Estimated by a model fitted to DFT

* HfZrO₄ (hafnium zirconium oxide) (Pc, No. 7), Ti replacing Hf paired with Lu replacing Hf, ordered alloy: ML-estimated DFT-HSE06 (remark: shallow levels aren't counted) (-/2-) charge transition level above the VBM 3.92 eV
* corundum (Al₂O₃), interstitial vanadium paired with Ge replacing Al: surrogate DFT-HSE06 (remark: shallow levels aren't counted) (4+/3+) charge transition level above the VBM 1.74 eV
* bixbyite Y₂O₃, interstitial C paired with interstitial Be: ML-DFT-HSE06 (remark: shallow levels aren't counted) (6+/4+) charge transition level above the VBM 1.88 eV
* zinc-blende SiGe, Mg replacing Si paired with C replacing Ge, ordered alloy: estimated DFT-HSE06 (remark: shallow levels aren't counted) (0/-) charge transition level above the VBM 0.14 eV